Learned estimates of DFT results for real and hypothetical materials (not first-principles results)

ML-r2SCAN gives LaGa2Sn4 (Cmmm) an interband ε2 (0.5 eV) of 111.
ML-r2SCAN predicts that PbSn15Ge8Bi7As (P1) has a Young's modulus of 53 GPa.
ML-r2SCAN+rVV10 gives TeO2(101) with a CaSe(100) overlayer a shortest distance across of 2.3 Å.
ML-r2SCAN shifted to the HSE06 gap predicts that KBa4B10O18BrF2 (P21/c) has a birefringence at long wavelengths of 0.023.
ML-r2SCAN predicts that Ag2In2TiS4 (P42/mcm) has a strongest infrared line of 368 cm-1.
ML-r2SCAN gives ZrPtGa (Pnma) a daylight through a 10 nm film of 27 %.
ML-r2SCAN predicts that La2Ir3PdGe4 (P-4m2) has a rms Fermi velocity of 4.3 ×10⁵ m/s.
ML-r2SCAN gives Ag6TaNbSe8 (F-43m) a largest longitudinal d of 6 pC/N.
ML-r2SCAN gives LuHfN2 (Fd-3m) a states at Fermi level of 0.20 per eV per atom.
ML-r2SCAN gives Y4NiAg2Rh (P4/nmm) a predicted band gap with spin-orbit coupling of 0.0 eV.
ML-r2SCAN gives La3Cu4Ni2 (C2/m) an elastic constant (C12) of 68 GPa.
ML-r2SCAN gives AgTlThS3 (Cmcm) an electron mass (along c) of 1.7 m_e.
ML-r2SCAN+rVV10 gives CaSrTe2 (R-3m) (T = 300 K) a lattice thermal conductivity in 100 nm grains of 4 W/(m K).
ML-r2SCAN predicts that MgCuWO6 (P312) has a Debye temperature of the mean phonon frequency of 728 K.
ML-r2SCAN gives niobium monoarsenide (NbAs) (P-6m2) a lowest plasma frequency of 1.8 eV.
ML-r2SCAN+rVV10 predicts that a neutral iodine vacancy defect in Ac6SbI8 (R-3) has a change of the net moment by a vacancy of 0.25 μB.
ML-r2SCAN predicts that Ca6AgIn2 (P-3m1) has a lowest plasma frequency of 1.7 eV.
ML-r2SCAN predicts that Au2FeGe (Cm) has a unscreened plasma energy of free electrons of 4.3 eV.
ML-r2SCAN predicts that Ca9Sc2Co4Pd (Fd-3m) has an isochoric specific heat at 298 K of 0.49 J/(g K).
ML-r2SCAN with spin–orbit coupling predicts that Mg2Sb3(BF4)4F9 (P3) has a valence spin splitting coefficient α of 0.063 eV Å.
ML-r2SCAN gives TiRhAl (Imma) an elastic constant (C13) of 124 GPa.
ML-r2SCAN+U predicts that K5NaCe2(SO4)6 (C2/m) has a highest longitudinal phonon frequency at gamma of 1281 cm-1.
ML-r2SCAN shifted to the HSE06 gap predicts that CsKSeO3 (P-3m1) has a refractive index at 589 nm (across c) of 1.7.
ML-r2SCAN shifted to the HSE06 gap predicts that CsH4F5 (P321) has a refractive index at 589 nm (across c) of 1.4.
ML-r2SCAN predicts that ZrNb3Sn2N2 (I4/m) has a net moment of 0.00 μB/atom.
ML-r2SCAN+rVV10 gives Ga2Hg3Bi3Se3 (Cc) (at 300 K) a frequency below which heat is carried (90%) of 74 cm-1.
ML-HSE06 predicts that GdO2 (P-1) has a predicted least direct gap of 4.8 eV.
ML-r2SCAN+rVV10 gives MnRuTe4 (P2/m) an elastic constant (C44) of 25 GPa.
ML-r2SCAN+rVV10 shifted to the HSE06 gap predicts that KBaPaSe4 (I4mm) has an onset of direct absorption at 1 per μm of 2.2 eV.
ML-r2SCAN+rVV10 predicts that SrCaY5Co2Sb5 (P-3m1) has a longitudinal sound speed of 4.4 km/s.
ML-r2SCAN+U+rVV10 gives Bi2MoO6 (P-31m) a magnetisation of 0.01 T.
ML-r2SCAN predicts that La2MnPt2 (C2/m) has a Poisson ratio of 0.37.